ML-r2SCAN meta-GGA predicts that SnCaSr (space group Pnma, #62) has a mean energy of the longitudinal polar phonons of 16.6 meV. ML-r2SCAN meta-GGA gives Ta2TiUO10 (space group Fddd, #70) a mean energy of the longitudinal polar phonons of 74.6 meV. ML-r2SCAN meta-GGA predicts that Y2SrO4 (space group Fd-3m, #227) has a mean energy of the longitudinal polar phonons of 66.4 meV. ML-r2SCAN+rVV10 and r2SCAN gives Hf2OS3 (space group P-3m1) a mean energy of the longitudinal polar phonons of 45.8 meV. ML-r2SCAN meta-GGA predicts that Sc2SiO5 (space group Cmcm) has a mean energy of the longitudinal polar phonons of 84.6 meV. ML-r2SCAN meta-GGA gives PbSbF5 (space group Pbcm, #57) a mean energy of the longitudinal polar phonons of 38.2 meV. ML-r2SCAN+rVV10 and r2SCAN gives Ba2OF2 (space group I4/mmm, #139) a mean energy of the longitudinal polar phonons of 42.9 meV. ML-r2SCAN meta-GGA gives Zn2NdBiO6 (space group C2/m) a mean energy of the longitudinal polar phonons of 51.9 meV.